Values estimated by a neural network (not simulated directly).

When BeGeSb2PtSe9 in P-1 is calculated with ML-r2SCAN and r2SCAN+rVV10, the optical dielectric constant is 9.9.